Estimates, from a fitted model

compound | ML-estimated thermal conductivity [W m⁻¹ K⁻¹]
Fe0.05Mo0.95P0.83 19.2
Mg2Ge0.78Sn0.22 3.90
GeSb4S7 1.07
MgHF3 6.0
DyPS2O 2.06
Sb3P 5.7
Li4LuTa2AuF20 1.05
SnAsSe3 1.15
Al4SiO8 8.8
Rb2As3 [Fmmm] 0.98
barium holmium tantalate (Ba2HoTaO6) 3.25
Mg0.81Zn0.19O [Fm-3m] 10.2
PrNiSb 7.3
FeIrS 8.3
Mn3Si2S6 2.93
Tc3P4 12.5
YPGa [F-43m] 15.4
Mg2Ge0.57Si0.43 [Fm-3m] 3.91
CsBiO2 [R-3m] 1.07
Ho3In2B3O12 4.18
Er4MgPt 1.09
YPtSi [F-43m] 14.2
Ca2.958Mn0.003Al1.94Fe0.099Si2.25Ge0.75O12 5.5
Er0.05Yb0.95Mg2Sb2 2.45